These calculated values have been blurred a little, so none is exact

wurtzite GaN, C on Ga's site next to interstitial H by approximate HSE06 -> defect-pair binding energy for C_Ga(+1) + H_i(+1) → C_Ga–H_i(+2) 1.41 eV
monoclinic HfO2, Sr_Hf-Ta_Hf complex by approximate HSE06 (remark: the host may rearrange around Sr_Hf(0)) -> binding energy with pair and constituents neutral 3.72 eV